Q: What does ML-r²SCAN give for La3Ag4Zn2 (space group C2/m)?
A: The B0 is 60 GPa.

Q: What does ML-r²SCAN+rVV10 give for amorphous B10S58In32 (remark: a learned potential made the glass)?
A: The E is 36.6 GPa.